| compound | space group | method | result |
|---|---|---|---|
| AsCd2GaSe4 | I-42m, no. 121 | ML-DFT (r2SCAN) | direction-averaged coefficient of linear thermal expansion (CLTE) at 300 K 8 ppm/°C |
| Ta9Nb2AgPdO29 | C2 | ML-DFT (r2SCAN) | direction-averaged coefficient of linear thermal expansion (CLTE) at 300 K 4 ppm/°C |
| Zr5Zn2C3 | R-3m, no. 166 | ML-DFT (r2SCAN) | direction-averaged coefficient of linear thermal expansion (CLTE) at 300 K 8 ppm/°C |
| Mg3VIr4 | P4/mmm, no. 123 | ML-r²SCAN, quasi-harmonic to first order | average linear CTE at 300 K (r2SCAN) 9 ppm/°C |